Surrogate-model predictions for known or invented materials (not first-principles results):

We ran ML-r2SCAN on a learned potential's paths on interstitial Ge diffusion in La3Ge5 (Cmcm, no. 63) (path: the easiest) and found that its migration energy is 0.4 eV.
We ran ML-HSE06 on a learned potential's paths on interstitial Ba diffusion in BaSiPSe4 (C2/m, no. 12) (ion charge: 1, path: the easiest) and found that its migration energy is 0.7 eV.